formula; functional; remark; ΔE_form [eV per atom]
Ga₁₄As₂₁S₆₅ glass; ML-r2SCAN+D3; a learned potential made the glass; -0.23
amorphous Si11Te89; ML-r2SCAN+D3; a learned potential made the glass; 0.09
(SiO₂)₀.₇₅(MgO)₀.₂₅ glass; ML-r²SCAN; a learned potential made the glass; -2.91
(TeO₂)₀.₉₄₂(Y₂O₃)₀.₀₅₈ glass; ML-r²SCAN; a learned potential made the glass; -1.63
Si₀.₅₆Al₀.₄₄O₁.₂₅₁N₀.₃₅₃ glass; ML-r²SCAN; a learned potential made the glass; -2.52
Ge₆As₂₄Sb₂₄Te₈S₃₈ glass; ML-r2SCAN+D3; a learned potential made the glass; -0.07
Si₀.₇₁Ta₀.₁₈Y₀.₁₁O₁.₃₃₃N₀.₄₆₈ glass; ML-r²SCAN; a learned potential made the glass; -2.44
amorphous Sb10As18Al4Te32Se36; ML-r2SCAN+D3; a learned potential made the glass; -0.06
(Al₂O₃)₀.₅₉(La₂O₃)₀.₁₆₂(Ta₂O₅)₀.₁₅₂(SiO₂)₀.₀₉₅ glass; ML-r²SCAN; a learned potential made the glass; -3.22
(MgO)₀.₅₀₉(GeO₂)₀.₃₀₈(Ta₂O₅)₀.₁₃(La₂O₃)₀.₀₅₃ glass; ML-r²SCAN; a learned potential made the glass; -2.80
Ga₈As₈Te₆₀S₂₄ glass; ML-r2SCAN+D3; a learned potential made the glass; -0.05
amorphous Si38Bi32Te30; ML-r2SCAN+D3; a learned potential made the glass; -0.04
Ge₆As₃₁Te₅₆S₇ glass; ML-r2SCAN+D3; a learned potential made the glass; 0.08
Si₀.₅₂La₀.₄₁Sc₀.₀₇O₁.₂₃₇N₀.₃₄₉ glass; ML-r²SCAN; a learned potential made the glass; -2.90
Si₀.₅₆Y₀.₄₄O₀.₉₂₇N₀.₅₆₈ glass; ML-r²SCAN; a learned potential made the glass; -2.57
amorphous As13Ge20S67; ML-r2SCAN+D3; a learned potential made the glass; -0.19
(Ta₂O₅)₀.₄₇₁(SiO₂)₀.₅₂₉ glass; ML-r²SCAN; a learned potential made the glass; -2.92
As₂₆Sb₇Se₆₇ glass; ML-r2SCAN+D3; a learned potential made the glass; -0.02
Si₀.₆₇Mg₀.₂₄Sc₀.₀₉O₁.₂₂₆N₀.₃₂₆ glass; ML-r²SCAN; a learned potential made the glass; -2.54
amorphous La51Y25Si24 oxide; ML-r²SCAN; a learned potential made the glass; -3.47
(SiO₂)₀.₇₆₄(TiO₂)₀.₁₈₈(La₂O₃)₀.₀₄₇ glass; ML-r²SCAN; a learned potential made the glass; -3.02
amorphous La45Al44As11 oxide; ML-r²SCAN; a learned potential made the glass; -3.29
(Sc₂O₃)₀.₃₆₁(SrO)₀.₅₁₇(SiO₂)₀.₁₂₂ glass; ML-r²SCAN; a learned potential made the glass; -3.36
Ge₃₁Te₆Se₆₃ glass; ML-r2SCAN+D3; a learned potential made the glass; -0.15
Ge₂₇As₂₆S₄₇ glass; ML-r2SCAN+D3; a learned potential made the glass; -0.13
amorphous Si10Se66Te24; ML-r2SCAN+D3; a learned potential made the glass; -0.05
La₀.₄₉Si₀.₄₆Ta₀.₀₅O₁.₂₅₁N₀.₃₅₃ glass; ML-r²SCAN; a learned potential made the glass; -2.92
Ga₀.₇₅Sc₀.₂₅O₁.₂₄₅N₀.₁₇ glass; ML-r²SCAN; a learned potential made the glass; -2.35
Al₀.₆₉La₀.₂₃Ti₀.₀₈O₀.₈₈₆N₀.₄₃₆ glass; ML-r²SCAN; a learned potential made the glass; -2.60
Si₀.₆₅Y₀.₂₂La₀.₁₃O₁.₂₈₂N₀.₃₆₂ glass; ML-r²SCAN; a learned potential made the glass; -2.77
Si₀.₆₄La₀.₂₈Ti₀.₀₈O₁.₅₄₄N₀.₂₁₁ glass; ML-r²SCAN; a learned potential made the glass; -2.93
amorphous S11Si89; ML-r2SCAN+D3; a learned potential made the glass; -0.38